Estimated by a model fitted to DFT

Formula, Theory, Remark, Result
Ba2MgWO6 (100) [Fm-3m] on InGaP2 (001) [P-4m2] [zincblende (100)], estimated r2SCAN+rVV10, -, work per unit area to separate the interface into two free surfaces 1.54 J m⁻²
Pnma Cd2GeAs4(001) on P-3m1 Er2O2Se(01-11), estimated r2SCAN+rVV10, -, work per unit area to separate the interface into two free surfaces 0.55 J m⁻²
SrNb2O6 (101) [P2_1/c] on UO2F2 (0001) [R-3m], estimated r2SCAN+rVV10, -, work per unit area to separate the interface into two free surfaces 0.43 J m⁻²
LaRu2 (111) [Fd-3m] on Mo5Si3 (110) [I4/mcm], estimated r2SCAN+rVV10, -, work per unit area to separate the interface into two free surfaces 3.46 J m⁻²
ThN (100) [Fm-3m] on Ti9Se2 (100) [Pbam], estimated r2SCAN+rVV10, -, work per unit area to separate the interface into two free surfaces 2.56 J m⁻²
Pm-3m ScAl3(100) on Ccce AuSn4(010), estimated r2SCAN+rVV10, -, work per unit area to separate the interface into two free surfaces 1.8 J m⁻²
Nb2GaC (0001) [P6_3/mmc] on NbGe2 (0001) [P6_222], estimated r2SCAN+rVV10, -, work per unit area to separate the interface into two free surfaces 4.45 J m⁻²
MgPd (110) [Pm-3m] on CdTe (100) [F-43m], estimated r2SCAN+rVV10, this method failed a lab check: work of separation, work per unit area to separate the interface into two free surfaces 1.07 J m⁻²
Sr2Si (100) [Pnma] on RbAlF4 (100) [P4/mbm], estimated r2SCAN+rVV10, -, work per unit area to separate the interface into two free surfaces 0.57 J m⁻²
Pt3Sn(111) on WO3(001) (monoclinic tungsten trioxide structure), estimated r2SCAN+rVV10, this method failed a lab check: a work of adhesion's change between two substrates, reversible work per unit area to separate the interface into two free surfaces 0.67 J m⁻²
Pnma BaI2(100) on R-3m KLaO2(10-14), estimated r2SCAN+rVV10, -, work per unit area to separate the interface into two free surfaces 0.31 J m⁻²
ZrTe (10-10) [P-6m2] on Re (10-10) [P6_3/mmc], estimated r2SCAN+rVV10, -, work per unit area to separate the interface into two free surfaces 1.96 J m⁻²
NbTe2 (20-1) [C2/m] on LaMg2 (111) [Fd-3m], estimated r2SCAN+rVV10, -, work per unit area to separate the interface into two free surfaces 1.65 J m⁻²
Ta2B (001) [I4/mcm] on AlInP2 (001) [P-4m2] [zincblende (100)], estimated r2SCAN+rVV10, this method failed a lab check: work of separation, work per unit area to separate the interface into two free surfaces 2.83 J m⁻²
NbC (100) [Fm-3m] on Ca3SiO (001) [Pnma], estimated r2SCAN+rVV10, this method failed a lab check: work of separation, work per unit area to separate the interface into two free surfaces 1.09 J m⁻²
Zr2InN (0001) [P6_3/mmc] on Ti2C (111) [Fd-3m], estimated r2SCAN+rVV10, -, work per unit area to separate the interface into two free surfaces 4.5 J m⁻²
RbCaF3 (100) [Pm-3m] on MgCl2 (0001) [P-3m1], estimated r2SCAN+rVV10, -, work per unit area to separate the interface into two free surfaces 0.21 J m⁻²
CuBS2 (101) [I-42d] on BaCO3 (001) [Pnma], estimated r2SCAN+rVV10, -, work per unit area to separate the interface into two free surfaces 0.58 J m⁻²
film of Co (0001) on WO2 (111), estimated r2SCAN+rVV10, "this method has passed no lab check, and failed one on pairs that react", reversible work per unit area to separate the interface into two free surfaces 2.17 J m⁻²
Hf2Ge (112) [I4/mcm] on InSe (0001) [P-6m2], estimated r2SCAN+rVV10, this method failed a lab check: work of separation, work per unit area to separate the interface into two free surfaces 1.76 J m⁻²
Pm-3n V3Si(100) on Cmc21 MoP2(010), estimated r2SCAN+rVV10, -, work per unit area to separate the interface into two free surfaces 3.4 J m⁻²
Mo (110) [Im-3m] on Ge2As2Te5 (0001) [P-3m1], estimated r2SCAN+rVV10, this method failed a lab check: work of separation, work per unit area to separate the interface into two free surfaces 2.09 J m⁻²
PtSe2 (0001) [P-3m1] on VH2 (110) [Fm-3m], estimated r2SCAN+rVV10, -, work per unit area to separate the interface into two free surfaces 1.12 J m⁻²
SrPd2 (111) [Fd-3m] on MgB9N (0001) [R-3m], estimated r2SCAN+rVV10, this method failed a lab check: work of separation, work per unit area to separate the interface into two free surfaces 2.42 J m⁻²
film of Pt3Sn (111) on Ta2O5 (100), estimated r2SCAN+rVV10, this method failed a lab check: a work of adhesion's change between two substrates, reversible work per unit area to separate the interface into two free surfaces 0.92 J m⁻²
CaPtO3 (110) [Cmcm] on C (110) [Fd-3m], estimated r2SCAN+rVV10, -, work per unit area to separate the interface into two free surfaces 2.84 J m⁻²
P41212 MgAs4(100) on Ibam SiS2(010), estimated r2SCAN+rVV10, -, work per unit area to separate the interface into two free surfaces 0.21 J m⁻²
CuSe2 (010) [Pnnm] on AgGaSe2 (101) [I-42d], estimated r2SCAN+rVV10, this method failed a lab check: work of separation, work per unit area to separate the interface into two free surfaces 0.35 J m⁻²
BaNb4O6 (001) [P4/mmm] on LaOS (201) [Cmce], estimated r2SCAN+rVV10, this method failed a lab check: work of separation, work per unit area to separate the interface into two free surfaces 1.33 J m⁻²
Co(0001) on Ta2O5(110) (B-type pentoxide structure), estimated r2SCAN+rVV10, this method failed a lab check: a work of adhesion's change between two substrates, reversible work per unit area to separate the interface into two free surfaces 1.24 J m⁻²
film of CuAu (101) on CaMoO4 (112), estimated r2SCAN+rVV10, this method failed a lab check: a work of adhesion's change between two substrates, reversible work per unit area to separate the interface into two free surfaces 0.55 J m⁻²
AuSn (10-11) [P6_3/mmc] on Y2BiO2 (103) [I4/mmm], estimated r2SCAN+rVV10, -, work per unit area to separate the interface into two free surfaces 1.12 J m⁻²